# ML estimates (not simulated directly)

copper containing dissolved oxygen at 500 kelvin was studied in ML-r²SCAN, where its free energy of solute segregation to grain boundaries equals -0.87 eV.